Surrogate-model predictions

Crystal, Symmetry, Case, Functional, Remark, Result
wurtzite GaN, -, interstitial Cr adjacent to substitutional S on the N site, ML-predicted HSE06 hybrid DFT, shallow levels aren't counted, (2+/+) charge transition level above the VBM 2.04 eV
α-quartz SiO2, P3221, substitutional Ga on the O site adjacent to substitutional As on the Si site, ML-estimated HSE06 hybrid DFT, shallow levels aren't counted, (4+/3+) charge transition level above the VBM 0.45 eV
zinc blende GaAs, F-43m, interstitial Cr adjacent to substitutional Sc on the Ga site, estimated HSE06 hybrid DFT, shallow levels aren't counted, (+/0) charge transition level above the VBM 1 eV
Si-I, -, interstitial vanadium adjacent to interstitial Na, ML-HSE06 hybrid DFT, shallow levels aren't counted, (2+/+) charge transition level above the VBM 0.57 eV
diamond-cubic Ge, Fd-3m, S on Ge's site next to interstitial Li, ML-HSE06 hybrid DFT, shallow levels aren't counted, (+/-) charge transition level above the VBM 0.73 eV
4H-SiC, -, substitutional Se on the C site adjacent to substitutional O on the C site, ML-HSE06 hybrid DFT, shallow levels aren't counted, (2+/+) charge transition level above the VBM 2.55 eV
h-BN, -, substitutional Sn on the B site adjacent to substitutional Ca on the B site, estimated HSE06 hybrid DFT, shallow levels aren't counted, (+/0) charge transition level above the VBM 1.59 eV
θ-Al2O3, C2/m, Y on Al's site next to interstitial O, ML-HSE06 hybrid DFT, shallow levels aren't counted, (0/2-) charge transition level above the VBM 3.28 eV
ZnGaInO4, P2/m, "substitutional Mg on the Zn site adjacent to substitutional Cd on the Ga site, alloy with ordered site occupancy", ML-estimated HSE06 hybrid DFT, shallow levels aren't counted, acceptor ionization energy (0/-) 0.63 eV
rutile GeO2, P42/mnm, interstitial N adjacent to substitutional Ni on the Ge site, ML-predicted HSE06 hybrid DFT, shallow levels aren't counted, (2+/+) charge transition level above the VBM 0.5 eV
bixbyite In2O3, Ia-3, In vacancy adjacent to substitutional Be on the In site, ML-predicted HSE06 hybrid DFT, shallow levels aren't counted, acceptor ionization energy (0/-) 1.72 eV
wurtzite AlN, P63mc, Si on Al's site next to W on Al's site, surrogate HSE06 hybrid DFT, shallow levels aren't counted, acceptor ionization energy (0/-) 4.92 eV
rhombohedral LaAlO3, R-3c, As on La's site next to Mn on Al's site, surrogate HSE06 hybrid DFT, shallow levels aren't counted, (4+/3+) charge transition level above the VBM 0.61 eV
tetragonal SrTiO3, I4/mcm, Cu on Sr's site next to P on Sr's site, surrogate HSE06 hybrid DFT, shallow levels aren't counted, (3+/2+) charge transition level above the VBM 0.96 eV
HfZrO4, Pc, "Sc on Hf's site next to interstitial N, an ordered alloy", ML-estimated HSE06 hybrid DFT, shallow levels aren't counted, (3+/2+) charge transition level above the VBM 0.86 eV
o-HfO2, Pca21, interstitial O adjacent to substitutional Be on the Hf site, surrogate HSE06 hybrid DFT, shallow levels aren't counted, (0/2-) charge transition level above the VBM 1.86 eV
CaF2, Fm-3m, Sc on Ca's site next to Te on F's site, ML-estimated HSE06 hybrid DFT, shallow levels aren't counted, (-/2-) charge transition level above the VBM 8.93 eV
monoclinic ZrO2, -, interstitial vanadium adjacent to substitutional La on the Zr site, ML-estimated HSE06 hybrid DFT, shallow levels aren't counted, (-/2-) charge transition level above the VBM 4.99 eV
C, Fd-3m, S on C's site next to interstitial Na, ML-estimated HSE06 hybrid DFT, shallow levels aren't counted, (3+/2+) charge transition level above the VBM 0.88 eV
β-Ga2O3, C2/m, substitutional Cu on the Ga site adjacent to substitutional Cl on the O site, ML-estimated HSE06 hybrid DFT, shallow levels aren't counted, (2+/+) charge transition level above the VBM 0.22 eV
A-type La2O3, -, substitutional Ta on the La site adjacent to substitutional As on the O site, ML-predicted HSE06 hybrid DFT, shallow levels aren't counted, (3+/+) charge transition level above the VBM 2.29 eV
C-type Y2O3, -, interstitial Li adjacent to substitutional Ge on the Y site, surrogate HSE06 hybrid DFT, shallow levels aren't counted, (-/2-) charge transition level above the VBM 4.77 eV
rock salt MgO, -, interstitial Li adjacent to substitutional K on the Mg site, ML-predicted HSE06 hybrid DFT, shallow levels aren't counted, (2+/+) charge transition level above the VBM 0.21 eV
wurtzite ZnO, P63mc, Si on O's site next to interstitial N, ML-HSE06 hybrid DFT, shallow levels aren't counted, (+/0) charge transition level above the VBM 2.02 eV
HfSiO4, I41/amd, substitutional Lu on the Hf site adjacent to substitutional Ge on the Hf site, ML-estimated HSE06 hybrid DFT, shallow levels aren't counted, (-/3-) charge transition level above the VBM 5.17 eV
2H-MoS2, P63/mmc, Ta on Mo's site next to Ti on Mo's site, surrogate HSE06 hybrid DFT, shallow levels aren't counted, (2-/3-) charge transition level above the VBM 1.14 eV
wurtzite BeO, P63mc, In on Be's site next to a vacancy of Be, ML-predicted HSE06 hybrid DFT, shallow levels aren't counted, (+/0) charge transition level above the VBM 1.4 eV
cassiterite (SnO2), -, substitutional W on the Sn site adjacent to substitutional Ca on the Sn site, ML-estimated HSE06 hybrid DFT, shallow levels aren't counted, (+/0) charge transition level above the VBM 0.5 eV
sinoite (Si2N2O), -, substitutional S on the N site adjacent to substitutional Ge on the Si site, ML-estimated HSE06 hybrid DFT, shallow levels aren't counted, (-/3-) charge transition level above the VBM 6.39 eV
beta-Si3N4, P63/m, interstitial C adjacent to substitutional Ti on the Si site, estimated HSE06 hybrid DFT, shallow levels aren't counted, (-/2-) charge transition level above the VBM 3.73 eV
zinc-blende SiGe, F-43m, "As on Ge's site next to a vacancy of Ge, an ordered alloy", ML-estimated HSE06 hybrid DFT, shallow levels aren't counted, (+/0) charge transition level above the VBM 0.16 eV